# Approximate values from a learned model for possibly hypothetical materials

According to ML-HSE, rhombohedral Nd(HF)(BF4)2F (R3m) has an optical birefringence of 0.007.

At the ML-HSE level, Cs2AgNaF6 (Fm-3m) shows an optical birefringence of 0.000.

At the ML-r2SCAN and HSE06 level, trigonal CaZnMgF6 (P-31c) shows an optical birefringence of 0.022.

According to ML-r2SCAN, of the electrons alone, at long wavelengths, triclinic B14TeO24 (P1) has an optical birefringence of 0.103.

At the ML-HSE level, MgTa4ZnN8 (P1) shows an optical birefringence of 0.223.

At the ML-r2SCAN, of the electrons alone, at long wavelengths level, Mg4SeTe3 (Pmn21) shows an optical birefringence of 0.017.

At the ML-HSE level, Sr2La2VAsO10 (R-3) shows an optical birefringence of 0.041.

At the ML-HSE level, triclinic SrNiP2O7 (P-1) shows an optical birefringence of 0.038.

According to ML-HSE, BaCdCu3Se7S4 (P-1) has an optical birefringence of 0.438.

According to ML-HSEsol, of the electrons alone, at long wavelengths, trigonal MgZn2N2 (P-3m1) has an optical birefringence of 0.149.

According to ML-HSE, trigonal Na2ReF6 (P-3m1) has an optical birefringence of 0.021.

According to ML-HSE, tetragonal ScAl3Ag2GeTe5 (I-4) has an optical birefringence of 0.033.

At the ML-HSE level, CoGaF5 (C2/c) shows an optical birefringence of 0.020.

At the ML-r²SCAN level, orthorhombic LiBaB9O15 (Fmm2) shows an optical birefringence of 0.045.

According to ML-HSE, rhombohedral Sr3Rh2O6 (R-3c) has an optical birefringence of 0.464.

According to ML-HSE, monoclinic CsTeSe3 (P21/c) has an optical birefringence of 0.680.

According to ML-HSE, NaYSiSe4 (I-4) has an optical birefringence of 0.094.

At the ML-HSE level, tetragonal CaAgTeF (P4/nmm) shows an optical birefringence of 0.220.

At the ML-HSE level, monoclinic MgPtO3 (P21/c) shows an optical birefringence of 0.218.

According to ML-r2SCAN+U+rVV10 and HSE06, triclinic FrRb2GaCo2F9 (P-1) has an optical birefringence of 0.015.

At the ML-HSE level, monoclinic InP3O9 (Cc) shows an optical birefringence of 0.017.

At the ML-r²SCAN level, triclinic CaSi7P10 (P1) shows an optical birefringence of 0.121.

According to ML-HSE, orthorhombic LuAl7O12 (I212121) has an optical birefringence of 0.010.

According to ML-r2SCAN and r2SCAN+rVV10, orthorhombic BaCa2ScP3 (Ima2) has an optical birefringence of 0.100.

According to ML-r2SCAN0, of the electrons alone, at long wavelengths, rhombohedral Ac3InO6 (R-3) has an optical birefringence of 0.021.

According to ML-r2SCAN+U and HSE06, NaCrGe2O6 pyroxene has an optical birefringence of 0.043.

According to ML-PBEsol+U, rhombohedral CaMnCdO4 (R-3) has an optical birefringence of 0.291.

According to ML-r²SCAN, monoclinic BeZn2(PO4)2 (C2) has an optical birefringence of 0.024.

According to ML-HSE, ZnScGaO4 (Pm) has an optical birefringence of 0.039.

At the ML-HSE level, tetragonal Y2Cu2O2SeS (P4mm) shows an optical birefringence of 0.187.

At the ML-r2SCAN, of the electrons alone, at long wavelengths level, hexagonal Al18In9As25N2 (P63mc) shows an optical birefringence of 0.038.

At the ML-HSE level, MgCr2O7 (P21) shows an optical birefringence of 0.103.